Machine-learning estimates for real and hypothetical materials (not first-principles results).

Q: What does ML-r2SCAN+rVV10 with HSE06 band edges give for In on P's site in AgInP2Se6 (P-31c) (remark: further charges may be stable)?
A: The (0/-) acceptor level above the valence band is 0.72 eV.

Q: What does ML-r2SCAN+rVV10 give for a (0001)-oriented rhombohedral Ba1 O5 Sn2 surface (#166)?
A: The specific surface energy is 0.76 J/m2.

Task: estimate the ML-r2SCAN+rVV10, without spin-orbit coupling, averaged at 300 K, over all directions result for monoclinic ordered AgIn$_{0.5}$Ga$_{0.5}$TeS (#5).
Answer: mean hole effective mass m$_h$* 0.67 m0

Task: estimate the ML model of a learned potential result for melt-quenched amorphous Si–As–Te–Se (12 at.% Si, 23 at.% As, 26 at.% Te and 39 at.% Se).
Answer: specific mass 4.28 g/cm^3

Q: What does ML-r2SCAN give for melt-quenched amorphous Y–P–N (79 at.% Y, 8 at.% P and 13 at.% N) (remark: a learned potential made the glass)?
A: The ΔE$_{form}$ is -0.55 eV/atom.

Q: What does ML-r2SCAN give for monoclinic K1 Se4 Si1 Y1 (#4)?
A: The electronic part of the relative permittivity at the r²SCAN level is 4.91.

Task: estimate the ML-r2SCAN+rVV10 result for CuSbSe (Pnma).
Answer: plasma frequency ω$_p$ 0.39 eV

Task: estimate the ML-r2SCAN result for trigonal Al4 Cd5 O12 Rb2 (#164).
Answer: electronic part of the relative permittivity at the r²SCAN level 3.42

Task: estimate the ML-PBEsol result for orthorhombic As14 Cd3 Ge2 Sn7 (#31).
Answer: room-temperature resistivity 53 micro-ohm cm

Task: estimate the ML-r2SCAN+rVV10 with HSE06 band edges result for B$_{Se}$ in orthorhombic B2 Ra1 Se4 Sr1 Te1 (#66) (remark: further charges may be stable).
Answer: (+/0) donor level above the valence band 1.12 eV

Task: estimate the ML-r2SCAN result for rhombohedral Al2 Ba2 Cs1 F11 (#166).
Answer: electron band mass 0.51 m0

Task: estimate the ML-r2SCAN+D4 result for a (100)-oriented cubic Cu3 S4 surface (#227).
Answer: specific surface energy 0.48 J/m2